# Predictions of a model fitted to DFT for materials that may not exist (not simulated directly)

Cu3RuF8 [P21]
functional: ML-HSE06 hybrid DFT
estimated band gap: 0.34 eV

a-Al-Si-O-N (cation ratio Al:Si = 83:17, N/(N+O) = 0.39)
functional: ML-r2SCAN+rVV10
remark: a learned potential made the glass
density: 3.07 g/cm³

Cd5 Na2 P8 Sn1 Zn4 [P-1], Cd_Sn + Sn_Cd antisite pair, charge: 0
functional: ML-r2SCAN+rVV10
energy to exchange two nearby atoms: 0.61 eV

a-Ni–Y–Si (35 at.% Ni, 14 at.% Y and 51 at.% Si, 2.359 g/cm3)
functional: ML-r2SCAN+rVV10
remark: a learned potential made the glass
Young's modulus: 131 GPa

strontium (Sr) [P4₁32], (520) facet
functional: ML-r2SCAN+rVV10
work function: 2.64 eV

cubic cadmium fluoride (110)/cubic calcium sulfide (100) interface, coincidence cell 2
functional: ML-r2SCAN+rVV10 with HSE06 band edges
valence offset (film less substrate): -3.79 eV

Ga1 Mg1 Pd5 [P4/mmm]
functional: ML-r2SCAN meta-GGA
plasma frequency: 5.36 eV

a-Sb–P–Se (45 at.% Sb, 15 at.% P and 40 at.% Se)
functional: ML-r2SCAN+rVV10
remark: a learned potential made the glass
density: 5.17 g/cm³